Machine-learning estimates for materials that may not exist:

At the ML model of a dielectric-dependent hybrid + spin-orbit coupling level, β-Ga2O3/β-AlIn0.25Ga0.75O3 on β-Al0.5Ga1.5O3(001) (remark: this method failed a lab check) shows an E$_{v}$(β-Ga$_{2}$O$_{3}$) - E$_{v}$(β-AlIn$_{0.25}$Ga$_{0.75}$O$_{3}$) of 0.11 eV. At the ML model of a dielectric-dependent hybrid + spin-orbit coupling level, the SrHf$_{0.75}$Sn$_{0.25}$O$_{3}$/PbZrO$_{3}$ interface (substrate: PbHfO$_{3}$(001)) (remark: this method failed a lab check) shows an E$_{v}$(SrHf$_{0.75}$Sn$_{0.25}$O$_{3}$) - E$_{v}$(PbZrO$_{3}$) of -1.37 eV. At the ML model of a dielectric-dependent hybrid + spin-orbit coupling level, the KTaO$_{3}$/NaNbO$_{3}$ interface (substrate: SrTiO$_{3}$(001)) (remark: this method failed a lab check) shows an E$_{v}$(KTaO$_{3}$) - E$_{v}$(NaNbO$_{3}$) of -0.09 eV. At the ML model of a dielectric-dependent hybrid + spin-orbit coupling level, the β-Al$_{1.25}$In$_{0.5}$Ga$_{0.25}$O$_{3}$/β-Al$_{0.5}$In$_{0.25}$Ga$_{1.25}$O$_{3}$ interface (substrate: β-Al$_{0.5}$Ga$_{1.5}$O$_{3}$(−201)) (remark: this method failed a lab check) shows an E$_{v}$(β-Al$_{1.25}$In$_{0.5}$Ga$_{0.25}$O$_{3}$) - E$_{v}$(β-Al$_{0.5}$In$_{0.25}$Ga$_{1.25}$O$_{3}$) of -0.03 eV.